Estimates, from a fitted model

# ML-estimated formation enthalpy per atom [eV/atom]; ML-estimated highest phonon frequency [cm⁻¹]; ML-estimated atomic volume Ω [Å³]
B2Se3 is -0.23, 903, 22.0
Ni4Fe6SO16 is -1.60, 828, 10.38
InSe2 is -0.47, 244, 26.1
AlCr is -0.16, 336, 13.47
In2AsS2 is -0.58, 319, 23.6
ZrCr is -0.04, 236, 17.40
PrOF is -4.16, 439, 15.18
SmClSe is -2.36, 232, 25.5
ErSb3RuPt is -0.70, 217, 21.6
PrNbO4 is -3.39, 808, 13.57
Eu2AsSNO7 is -2.28, 1160, 13.46
HfMoO4 is -2.89, 769, 11.47
MnGeSe3 [Pmma, orthorhombic] is -0.55, 321, 23.7
KAlH2CO5 is -2.06, 3010, 10.66
Cd0.62Zn0.38Te is -0.53, 178, 31.2
Tb2Mn2In is -0.33, 211, 22.8
MgIr3 is -0.22, 266, 14.48
VRh2Si [Fm-3m] is -0.64, 331, 13.07
Zn2Si is -0.06, 263, 17.36
LaF2 [Fm-3m] is -3.93, 323, 16.76
Gd3Cu4 is -0.23, 183, 20.3
SrSnF4 is -3.23, 458, 16.10
Cs2LiGdCl6 is -2.48, 276, 29.2
RbAuI4 is -0.63, 192, 41.0
ErScS3 [Pnma, orthorhombic] is -2.25, 355, 21.0
K2GeCl6 is -1.63, 349, 26.1
Mn3PtF10 is -2.42, 599, 13.04
ErTiCo11 is -0.15, 344, 12.63
Li16.34N0.08Si4 is -0.24, 468, 15.88
Ti3V2O11 is -2.88, 951, 12.37
Cr4Ni is 0.05, 301, 11.94
Eu3Si5 is -0.63, 401, 22.1